* a-(HfO2)0.876(Al2O3)0.073(B2O3)0.051: ML-r²SCAN+rVV10 (remark: a learned potential made the glass) formation energy -3.58 eV/atom
* a-Ga9Sb5S86 (at.%): ML-r²SCAN+rVV10 (remark: a learned potential made the glass) formation energy -0.08 eV/atom
* amorphous Ge20Se44S36: ML-r²SCAN+rVV10 (remark: a learned potential made the glass) formation energy -0.11 eV/atom
* a-Ta0.92P0.08O2.282N0.146: ML-r²SCAN+rVV10 (remark: a learned potential made the glass) formation energy -2.88 eV/atom
* amorphous As37Sb22Ag10Te31: ML-r²SCAN+rVV10 (remark: a learned potential made the glass) formation energy 0.10 eV/atom
* W75Ti25 metallic glass: ML-r2SCAN (remark: a learned potential made the glass) formation energy 0.30 eV/atom
* a-Ge15As22Se63 (at.%): ML-r²SCAN+rVV10 (remark: a learned potential made the glass) formation energy -0.11 eV/atom
* a-Si0.56Ca0.27La0.17O0.506N0.759: ML-r²SCAN+rVV10 (remark: a learned potential made the glass) formation energy -2.10 eV/atom
* a-(SiO2)0.764(ZnO)0.115(Al2O3)0.047(GeO2)0.073: ML-r²SCAN+rVV10 (remark: a learned potential made the glass) formation energy -2.77 eV/atom
* a-(ZnO)0.544(SiO2)0.344(Ga2O3)0.111: ML-r²SCAN+rVV10 (remark: a learned potential made the glass) formation energy -2.19 eV/atom
* a-Y0.89Zr0.07Mg0.04O0.957N0.372: ML-r²SCAN+rVV10 (remark: a learned potential made the glass) formation energy -3.12 eV/atom
* a-(GeO2)0.47(WO3)0.29(TeO2)0.24: ML-r²SCAN+rVV10 (remark: a learned potential made the glass) formation energy -1.76 eV/atom
* a-B0.44Ga0.41Zr0.15O1.57: ML-r²SCAN+rVV10 (remark: a learned potential made the glass) formation energy -2.48 eV/atom
* Fe69Y17Ti8W6 metallic glass (at.%): ML-r2SCAN (remark: a learned potential made the glass) formation energy 0.17 eV/atom
* amorphous Ta69Te18B9Si4: ML-r2SCAN (remark: a learned potential made the glass) formation energy -0.06 eV/atom
* a-Si81N12B7 (2.483 g/cc): ML-r²SCAN+rVV10 (remark: a learned potential made the glass) formation energy 0.08 eV/atom
* amorphous In79La21 oxide: ML-r²SCAN+rVV10 (remark: a learned potential made the glass) formation energy -2.19 eV/atom
* a-N52Si48 (1.731 g/cc): ML-r²SCAN+rVV10 (remark: a learned potential made the glass) formation energy -0.73 eV/atom
* a-(SiO2)0.883(La2O3)0.117: ML-r²SCAN+rVV10 (remark: a learned potential made the glass) formation energy -3.15 eV/atom
* a-Ge22Si9Se69 (at.%): ML-r²SCAN+rVV10 (remark: a learned potential made the glass) formation energy -0.24 eV/atom
* Hf72Ni16Cu12 metallic glass (at.%): ML-r2SCAN (remark: a learned potential made the glass) formation energy -0.09 eV/atom
* a-(P2O5)0.371(SiO2)0.601(K2O)0.028: ML-r²SCAN+rVV10 (remark: a learned potential made the glass) formation energy -2.55 eV/atom
* a-(TeO2)0.675(Al2O3)0.325: ML-r²SCAN+rVV10 (remark: a learned potential made the glass) formation energy -2.01 eV/atom
* a-(SnO2)0.503(In2O3)0.182(SiO2)0.239(Ga2O3)0.075: ML-r²SCAN+rVV10 (remark: a learned potential made the glass) formation energy -2.01 eV/atom
* amorphous Si96Ca4 oxide: ML-r²SCAN+rVV10 (remark: a learned potential made the glass) formation energy -2.99 eV/atom
* Zr86W10Al4 metallic glass (at.%): ML-r2SCAN (remark: a learned potential made the glass) formation energy 0.13 eV/atom
* a-Si54B46 (2.364 g/cc): ML-r²SCAN+rVV10 (remark: a learned potential made the glass) formation energy 0.31 eV/atom
* amorphous Pb77Nb17Ba6 oxide: ML-r²SCAN+rVV10 (remark: a learned potential made the glass) formation energy -1.76 eV/atom
* a-Si10Te63S27 (at.%): ML-r²SCAN+rVV10 (remark: a learned potential made the glass) formation energy -0.07 eV/atom
* a-Zr0.49Al0.33Hf0.18O1.38N0.303: ML-r²SCAN+rVV10 (remark: a learned potential made the glass) formation energy -3.15 eV/atom
* a-B0.84Sr0.16O0.488N0.621: ML-r²SCAN+rVV10 (remark: a learned potential made the glass) formation energy -1.74 eV/atom
* a-Si0.57B0.3Mg0.13O1.57N0.1: ML-r²SCAN+rVV10 (remark: a learned potential made the glass) formation energy -2.70 eV/atom